Estimated by a model fitted to DFT

The Sn_{Zn}–Zn_{i} complex in zincite (ZnO) was studied in ML-HSE, where its binding energy (positive if they attract) (Sn_Zn(+1) + Zn_i(+2) + e⁻ → Sn_Zn–Zn_i(+2)) equals 0.05 eV.
Within ML-predicted HSE, Li on Al's site next to Te on N's site in wurtzite AlN (P63mc) is found to have a binding energy (positive if they attract) (Li_Al(-2) + Te_N(+1) → Li_Al–Te_N(-1)) of 2.24 eV.
Ag on Si's site next to Al on Si's site in α-quartz SiO2 (P3221) was studied in ML-HSE, where its binding energy (positive if they attract) (Ag_Si(-2) + Al_Si(-1) → Ag_Si–Al_Si(-3)) equals -1.17 eV.
Re on In's site next to Si on In's site in bixbyite In2O3 (Ia-3) was studied in surrogate HSE, where its binding energy (positive if they attract) (Re_In(+4) + Si_In(+1) → Re_In–Si_In(+5)) equals -0.5 eV.
The H_{i}–Mn_{i} complex in beta-Si3N4 was studied in ML-estimated HSE, where its binding energy (positive if they attract) (H_i(-1) + Mn_i(0) → H_i–Mn_i(-1)) equals 0.71 eV.
The V_{Ge}–Cr_{i} complex in diamond-cubic Ge was studied in estimated HSE, where its binding energy (positive if they attract) (between neutral defects) equals 2.91 eV.
The In_{Ga}–O_{P} complex in zinc blende GaP was studied in ML-HSE, where its binding energy (positive if they attract) (In_Ga(0) + O_P(+1) → In_Ga–O_P(+1)) equals 0.37 eV.
Within ML-HSE, the Si_{As}–Mn_{i} complex in zinc blende GaAs is found to have a binding energy (positive if they attract) (Si_As(-1) + Mn_i(0) → Si_As–Mn_i(-1)) of 0.19 eV.
Within estimated HSE, the As_{Si}–F_{N} complex in sinoite (Si2N2O) is found to have a binding energy (positive if they attract) (Fermi level at the conduction band's bottom) of 0.05 eV.
Within estimated HSE, the F_{O}–Co_{i} complex in monoclinic ZrO2 is found to have a binding energy (positive if they attract) (between neutral defects) of 0.66 eV.
The P_{La}–V_{O} complex in rhombohedral perovskite LaAlO3 was studied in ML-predicted HSE, where its binding energy (positive if they attract) (P_La(-2) + v_O(0) → P_La–v_O(-2)) equals 0.88 eV.
Within ML-estimated HSE, the C_{O}–Ca_{Hf} complex in hafnium zirconium oxide HfZrO4 (Pc) (compositionally ordered alloy) is found to have a binding energy (positive if they attract) (C_O(0) + Ca_Hf(-2) → C_O–Ca_Hf(-2)) of 0.22 eV.
The Be_{Ca}–C_{i} complex in fluorite CaF2 was studied in ML-HSE, where its binding energy (positive if they attract) (Be_Ca(0) + C_i(+2) → Be_Ca–C_i(+2)) equals 2.33 eV.
Within surrogate HSE, the Cd_{Ga}–Si_{Ga} complex in indium gallium zinc oxide InGaZnO4 (P2/m) (compositionally ordered alloy) is found to have a binding energy (positive if they attract) (Cd_Ga(-1) + Si_Ga(+1) → Cd_Ga–Si_Ga(0)) of 0.58 eV.
Within ML-HSE, interstitial Co next to interstitial F in HfO2 (Pca21) is found to have a binding energy (positive if they attract) (Co_i(0) + F_i(-1) → Co_i–F_i(-1)) of 0.32 eV.
The Nb_{C}–Fe_{i} complex in 4H-SiC was studied in ML-predicted HSE, where its binding energy (positive if they attract) (Nb_C(0) + Fe_i(0) → Nb_C–Fe_i(0)) equals 0.88 eV.
The F_{O}–Fe_{Mg} complex in B1 MgO was studied in ML-predicted HSE, where its binding energy (positive if they attract) (between neutral defects) equals 1.39 eV.
The Nb_{Ga}–P_{N} complex in wurtzite GaN (P63mc) was studied in estimated HSE, where its binding energy (positive if they attract) (Fermi level at the conduction band's bottom) equals 0.34 eV.
Within ML-HSE, the Mg_{Ge}–N_{O} complex in quartz-type GeO2 is found to have a binding energy (positive if they attract) (between neutral defects) of 2.01 eV.
Within ML-predicted HSE, the C_{O}–Li_{Si} complex in zircon (ZrSiO4) is found to have a binding energy (positive if they attract) (Fermi level at the valence band's top) of 4.03 eV.
Within surrogate HSE, interstitial Li next to interstitial N in anatase TiO2 (I41/amd) is found to have a binding energy (positive if they attract) (between neutral defects) of 1.41 eV.
The As_{In}–Ga_{In} complex in zinc blende InP (F-43m) was studied in ML-estimated HSE, where its binding energy (positive if they attract) (As_In(+1) + Ga_In(0) → As_In–Ga_In(+1)) equals 0.03 eV.
The Hf_{Sn}–Sb_{Sn} complex in rutile SnO2 was studied in ML-predicted HSE, where its binding energy (positive if they attract) (Hf_Sn(0) + Sb_Sn(+1) → Hf_Sn–Sb_Sn(+1)) equals 0.07 eV.
Within estimated HSE, the Ag_{Si}–Sb_{Si} complex in Si-I is found to have a binding energy (positive if they attract) (between neutral defects) of 1.12 eV.
Within estimated HSE, the V_{O}–Ni_{i} complex in monoclinic Ga2O3 is found to have a binding energy (positive if they attract) (v_O(0) + Ni_i(+2) → v_O–Ni_i(+2)) of 0.77 eV.
Within ML-estimated HSE, the Hf_{B}–Ni_{i} complex in hexagonal BN is found to have a binding energy (positive if they attract) (Fermi level at the valence band's top) of -0.89 eV.
Within ML-estimated HSE, a vacancy of Ge next to interstitial Cu in zinc-blende SiGe (F-43m) (an ordered alloy) is found to have a binding energy (positive if they attract) (Fermi level at the valence band's top) of 1.28 eV.
Within surrogate HSE, the Cu_{i}–F_{i} complex in HfSiO4 (I41/amd) is found to have a binding energy (positive if they attract) (Cu_i(+2) + F_i(-1) → Cu_i–F_i(+1)) of 1.27 eV.
The V_{O}–Fe_{i} complex in θ-Al2O3 was studied in estimated HSE, where its binding energy (positive if they attract) (Fermi level at the valence band's top) equals -2.27 eV.
Within ML-estimated HSE, the Hf_{Y}–Ni_{i} complex in cubic Y2O3 is found to have a binding energy (positive if they attract) (Hf_Y(0) + Ni_i(-1) → Hf_Y–Ni_i(-1)) of 0.67 eV.